Rough figures, taken from calculations and perturbed at random

{"formula": "monoclinic HfO2", "sg": "P21/c, #14", "case": "Si(Hf)–Cu(i) complex", "xc": "approximate HSE06", "transition level ε(0/+) measured from the VBM [eV]": 4.1}
{"formula": "diamond cubic Si", "case": "Au(Si)–Sn(Si) complex", "xc": "approximate HSE06", "binding energy Eb for (Au(Si)–Sn(Si))′ formed from Au(Si)′ + Sn(Si)× (energy released on pairing) [eV]": 0.36}
{"formula": "GaInO4Zn", "sg": "P2/m, #10", "case": "W(In)–V(Ga) complex, ordered alloy structure", "xc": "approximate HSE06", "remark": "W_In–v_Ga(0) can rearrange into a lower defect; W_In–v_Ga can rearrange into a lower defect", "transition level ε(−/0) measured down from the CBM [eV]": 0.27}
{"formula": "monoclinic Ga2O3", "case": "Be(Ga)–Mg(Ga) complex", "xc": "approximate HSE06", "remark": "the host may rearrange around Be_Ga–Mg_Ga(+1)", "transition level ε(0/+) measured from the VBM [eV]": 0.74}